Estimated by a model fitted to DFT

monoclinic Bi₂Se₃O₁₀(100)/orthorhombic Bi₂Al₄O₉(001) stack; surrogate r2SCAN+rVV10; separation work 0.5 J m-2
hexagonal YGa₂(0001)/orthorhombic Cu₃Al(021) stack; surrogate r2SCAN+rVV10; separation work 2.7 J m-2
tetragonal Sr₃Ti₂O₇(001)/trigonal Pr₂O₂S(01-11) stack; surrogate r2SCAN+rVV10; separation work 1 J m-2
cubic Lu₂Sn₂O₇(110)/cubic Gd₂Sn₂O₇(110) stack; surrogate r2SCAN+rVV10; separation work 3 J m-2
hexagonal Ru(0001)/tetragonal AgAlTe₂(101) stack; surrogate r2SCAN+rVV10 (remark: this method failed a lab check: work of separation); separation work 1.9 J m-2
cubic Ir₂P(110)/cubic YB₆(110) stack; surrogate r2SCAN+rVV10; separation work 4.2 J m-2
tetragonal FePt(101)/orthorhombic MoGe₂(100) stack; surrogate r2SCAN+rVV10; separation work 2.9 J m-2
Fm-3m Au(111) on Fm-3m TbN(100); surrogate r2SCAN+rVV10 (remark: this method failed a lab check: work of separation); separation work 1.6 J m-2
tetragonal CuAlS₂(110)/TiO₂(101) (I4₁/amd) stack; surrogate r2SCAN+rVV10; separation work 1.3 J m-2
orthorhombic ScSi(010)/hexagonal WN(10-10) stack; surrogate r2SCAN+rVV10; separation work 2.3 J m-2
tetragonal FePt(001)/cubic Al(110) stack; surrogate r2SCAN+rVV10; separation work 4.9 J m-2
tetragonal YSi₂(101)/orthorhombic ZrSi₂(010) stack; surrogate r2SCAN+rVV10; separation work 2.7 J m-2
cubic Ba₃SnO(111)/rhombohedral CdCl₂(0001) stack; surrogate r2SCAN+rVV10 (remark: this method failed a lab check: work of separation); separation work 1.2 J m-2
hexagonal Nb₃Se₄(11-20)/hexagonal SrPd₅(10-10) stack; surrogate r2SCAN+rVV10; separation work 1.8 J m-2
cubic BN(110)/tetragonal ZrO₂(100) stack; surrogate r2SCAN+rVV10; separation work 2.4 J m-2
hexagonal Co(0001)/hexagonal Zr(10-11) stack; surrogate r2SCAN+rVV10; separation work 4.3 J m-2
Pnma Ni2Si(100) on Pm-3m LuPd(100); surrogate r2SCAN+rVV10; separation work 4.2 J m-2
Pm-3m HfRu(110) on P4/nmm CuMnAs(001); surrogate r2SCAN+rVV10; separation work 3.8 J m-2
P63/mmc Os(0001) on R-3c ScBO3(10-14); surrogate r2SCAN+rVV10 (remark: this method failed a lab check: work of separation); separation work 1.1 J m-2
cubic YZn(111)/cubic SrO(100) stack; surrogate r2SCAN+rVV10 (remark: this method failed a lab check: work of separation); separation work 1.1 J m-2
cubic YP(100)/hexagonal Ti₂AlN(0001) stack; surrogate r2SCAN+rVV10; separation work 2.7 J m-2
cubic HfW₂(111)/hexagonal Mg(0001) stack; surrogate r2SCAN+rVV10; separation work 3.6 J m-2
Tl(0001)–fluorite-structured CoSi₂(110) interface; surrogate r2SCAN+rVV10 (remark: this method has passed no lab check, and failed one on pairs that react); ideal work of separation (W_sep) 1.5 J m-2
cubic Li₂Te(111)/tetragonal Ba₂ZnN₂(101) stack; surrogate r2SCAN+rVV10; separation work 0.8 J m-2